TlHfSe2 (#15), (112)-oriented surface by ML-r²SCAN => adsorption energy E_ads of H at the r2SCAN level -0.07 eV
Sc3PdGe4 (P4/mmm), (104) surface by an ML model of the study of adsorption in HSE06 (starting from r2SCAN's structures) => ΔE_N* (HSE06) -0.86 eV
Ho2Pd2In (#127), (100)-oriented surface by ML-RPBE => RPBE adsorption energy of N -0.68 eV
PtSe (#84), (210)-oriented surface by an ML model of the study of adsorption in HSE06 (starting from r2SCAN's structures) => CH3 adsorption energy (HSE06) 0.52 eV